According to ML-r²SCAN+rVV10, the (01-12) face of GaSiSe [R-3m, rhombohedral] has an E_vac − E_VBM of 5.42 eV.